Surrogate-model predictions

formula  case  theory  migration barrier [eV]
BN  +3 state of La_i, zinc-blende  ML-r2SCAN  2.93